Learned estimates of DFT results for materials that may not exist (not first-principles results):

When cubic Gd2CuAgS8 in Im-3 (at 300 kelvin) is calculated with ML-r²SCAN+rVV10, the frequency below which heat is carried (50%) is 34.4 cm-1.